Estimates, from a fitted model

Columns: ML-estimated transverse sound speed [km/s]; ML-estimated volume modulus [GPa]
GeGaS3: 2.3, 39.8
Tb2Sc6Si3O18: 4.1, 163
Hf2GaC: 3.1, 161
Na6Zn6Ge6As9P5: 2.4, 42.2
La0.1392Ir0.4408Rh0.36Se2: 2.5, 115
Sr2Zn: 1.6, 19.1
K8Zn13.22Cu4.78Sb28: 1.9, 36.7
tetragonal Sb2GeZn [I-42d, #122]: 2.3, 57
Ti3HCaN: 4.4, 117
YPPt: 2.4, 134
hexagonal SeTe2C [P63/mmc, #194]: 1.4, 18.0
Zr0.25Ti0.75N0.935: 5.6, 276
CrSnTe3: 1.6, 33.2
hexagonal Zr5Sb3Ge [P63/mcm, #193]: 2.9, 116
Tl4Bi8Sn5Se24: 1.6, 34.7
Al2InP3: 3.5, 81